Surrogate-model predictions for known or invented materials

ML-r2SCAN+rVV10 run on K2Cu2CrSb4 [C2/m, No. 12] finished: volume per atom = 26 Å^3/atom
ML-r2SCAN with HSE06 band edges run on HfSi2 on β-Ga2O3(-201) (remark: this method failed a lab check) finished: Schottky barrier Φ_p = 4.5 eV
ML-DFT-r2SCAN run on Zn2Ni9In [P4/mmm, No. 123] finished: current spin polarisation P = 27 %
ML-DFT-r2SCAN run on Cs2LiAl3F12 [R-3m] finished: electron eff. mass (ab plane) = 0.5 mₑ
ML-r2SCAN+U run on YCu3Mg4O12 [Im-3, No. 204] finished: saturation magnetisation μ_0M_s = 0.04 T
ML-DFT-r2SCAN run on Ag5Se6Ga [Immm, No. 71] finished: ħω_p,min = 2.6 eV
ML-DFT-r2SCAN run on TaSr2Pd3 [P4/mmm, No. 123] finished: Re ε_r at 633 nm wavelength = -4
ML-DFT-r2SCAN run on Sc6Hg2SbTe3 [P-3m1] finished: spectral width of the hyperbolic regime = 0.00 eV
ML-DFT-r2SCAN run on BaSrZn2As2F2 [P21212, No. 18] finished: phonon cutoff frequency = 364 cm-1
ML-r2SCAN+rVV10 with HSE06 band edges run on Ba2Zn2PbSe4S [Pna21, No. 33], V_{Se}, in the growth that favours it most (remark: further charges may be stable) finished: charge-state +2 formation energy (E_F at the VB maximum) = -0.6 eV
ML-DFT-r2SCAN run on La2Ir4PdSi3 [P-4m2, No. 115] finished: ratio of absorption cross-section to particle volume for a small sphere suspended in water at wavelengths of 700 to 1350 nm = 4.8 μm²/μm³
ML-r2SCAN+rVV10 shifted to the HSE06 gap run on Cs2AgCaCl5 [Cmc21, No. 36] finished: predicted absorption threshold measured from the band-gap energy = 0.31 eV
ML-r2SCAN+U run on BaLaCuGaO5 [P21, No. 4] finished: highest spin moment in any atom-centred sphere = 0.6 μ_B
ML-r2SCAN+rVV10 run on fcc aluminum(100) on a tetragonal lead titanate (100) substrate finished: dipole-induced potential shift at the interface = 0.8 eV
ML-DFT-HSE06 run on LiGaCl4 [I-4, No. 82] finished: predicted smallest direct gap = 6.2 eV
ML-DFT-r2SCAN run on Au3Pt [Pmm2, No. 25] finished: largest intraband plasma frequency = 7.5 eV